About these data: all values are estimated by a machine-learned model of the named method and are neither calculated nor measured. Some random noise has been added.

Within the ML-predicted r2SCAN approximation, the segregation energy (minimum dopant energy over interface sites minus its energy within the semiconductor) for an interstitial Nb atom at the interface between lead (fcc) and silicon(110) (remark: an idealized interface) takes the value about -1.3 eV.
Within ML-predicted r2SCAN, the bulk-to-interface transfer energy (dopant energy at the best interface site minus that in the semiconductor) for Nb at an interstitial site placed at the TaPt2-on-silicon(001) interface (remark: an idealized interface) comes to -1.43 eV.
Method: ML-predicted r2SCAN; property: interface segregation energy; structure: the Mn interstitial at the interface of IrSn on germanium(001) (remark: an idealized interface); value: -2.6 eV.
With the ML-predicted r2SCAN functional, the interfacial dopant segregation energy for one Cr atom in an interstitial position at the silicon(111) face beneath a layer of lithium (remark: an idealized interface) works out to about -0.69 eV.
